Estimated by a model fitted to DFT

The Zr_Si-V_Si complex in silicon was studied in ML-HSE06 (remark: shallow levels aren't counted), where its thermodynamic -1/-2 level above the valence band equals 0.95 eV. A complex of Cl substituting for C and substitutional N on the C sublattice in 4H-SiC (P63mc) was studied in estimated HSE06, where its binding energy associated with Cl_C(0) + N_C(+1) → Cl_C–N_C(+1) equals 0.28 eV. Within ML-predicted HSE06, Y on Hf's site next to interstitial Fe in Hf0.5Zr0.5O2 in hafnia's polar orthorhombic form, with Hf and Zr in alternate (001) planes is found to have an energy lowering upon pairing, Y_Hf(-1) + Fe_i(+1) → Y_Hf–Fe_i(0) of 0.31 eV. Within surrogate HSE06, an interstitial Cu atom and Sn on the Ge sublattice on neighbouring sites in germanium is found to have a binding energy of the pair in charge state +1 of 0 eV. Within ML-predicted HSE06, Sc at a Hf site next to substitutional Sn on the Si sublattice in hafnon, HfSiO4 (remark: shallow levels aren't counted) is found to have a position of the -1/-3 level above the VBM of 6.03 eV. The first-neighbour pair formed by interstitial Ni and a single Ca atom replacing Zr in monoclinic ZrO2 was studied in estimated HSE06, where its binding energy (positive if they attract) (Ca_Zr(0) + Ni_i(+2) → Ca_Zr–Ni_i(+2)) equals 0.71 eV. Re atom at an interstitial site in charge state +3 in monoclinic HfO2 was studied in estimated r2SCAN, where its migration barrier equals 3.18 eV. Within surrogate HSE06, Cu occupying one La site in the first coordination shell of the Ge-on-Al substitution in rhombohedral LaAlO3 (R-3c) is found to have an energy released by the reaction Cu_La(+2) + Ge_Al(+1) → Cu_La–Ge_Al(+3) of -0.11 eV.